These calculated values have been blurred a little, so none is exact

{"compound": "polar orthorhombic HfO2", "space_group": "Pca21", "system": "Al_Hf-H_i complex", "method": "approximate HSE06", "binding energy (positive if they attract) (Fermi level at the conduction band's bottom) [eV]": 0.1}
{"compound": "sapphire (Al2O3)", "system": "Ga_Al-Y_Al complex", "method": "approximate HSE06", "remark": "some electrons of Ga_Al(-2) may be the host's own", "equilibrium binding energy at the conduction band's bottom [eV]": 0.26}
{"compound": "BN", "space_group": "P63/mmc", "system": "interstitially diffusing Zn with charge 0, hexagonal", "method": "approximate r2SCAN", "kinetic barrier to long-range diffusion (within the (0 0 1) plane) [eV]": 0.56}
{"compound": "zinc-blende ZnS", "system": "substitutional Cl on the S site paired with a vacancy left by a missing S atom at nearest-neighbour distance", "method": "approximate HSE06", "remark": "the host may rearrange around Cl_S–v_S(0)", "E_C − ε(+1/0) [eV]": 0.6}